Surrogate-model predictions for possibly hypothetical materials (not simulated directly).

Within ML-r2SCAN+rVV10, a neutral Ni vacancy in NiF5 [I4/m] (Ni-rich) is found to have an E_form of 9.18 eV.
Within ML-DFT-r2SCAN, the neutral N vacancy (V(N)) in monoclinic HfZr₄N₄ [C2/m, monoclinic] (N-rich limit) is found to have an E_form of 3.77 eV.
The neutral Ge vacancy (V(Ge)) in trigonal K₂W₃O₉(GeO₃) [P31c, trigonal] (Ge-rich limit) was studied in ML-DFT-r2SCAN, where its E_form equals 8.73 eV.
The neutral O vacancy (V(O)) in rhombohedral Hf₂SnO₅ [R3m, rhombohedral] (O-rich limit) was studied in ML-DFT-r2SCAN, where its E_form equals 5.55 eV.
The neutral Cs vacancy (V(Cs)) in hexagonal Cs₂Bi₃Pb₃ [P6̄m2, hexagonal] (Cs-rich limit) was studied in ML-r2SCAN+rVV10, where its E_form equals 1.94 eV.
A neutral Mg vacancy in Sr2MgZnBi4 [I-4m2] (Mg-rich) was studied in ML-r2SCAN+rVV10, where its E_form equals 1.33 eV.
Within ML-r2SCAN+rVV10, the neutral Ag vacancy (V(Ag)) in monoclinic Ag₂RaGeTe₂S₂ [C2, monoclinic] (Ag-rich limit) is found to have an E_form of 0.20 eV.
Within ML-DFT-r2SCAN, the neutral Ni vacancy (V(Ni)) in orthorhombic Pd₆Ni₂Ga [P222₁, orthorhombic] (Ni-rich limit) is found to have an E_form of 0.94 eV.